Machine-learning estimates, not calculations

VNi3(112)/ScAlO3(110) was studied in ML-r²SCAN+rVV10 (remark: this method failed a lab check: work of separation), where its work of separation equals 2 J/m². NiSi(001)/TbAs(100) was studied in ML-r²SCAN+rVV10, where its work of separation equals 1.6 J/m².